Calculated results with some random noise added

1. monoclinic HfO2 (No. 14), (Mg_Hf + W_Hf) complex: approximate HSE06 complex binding energy (positive means attraction) for Mg_Hf^{2-} + W_Hf^{1-} ⇌ (Mg_Hf-W_Hf)^{3-} -0.06 eV
2. cubic Sc2O3 (Ia-3), Mg on Sc's site next to interstitial H: approximate HSE06 complex binding energy (positive means attraction) for Mg_Sc^{1-} + H_i^{1+} ⇌ (Mg_Sc-H_i)^{0} 0.24 eV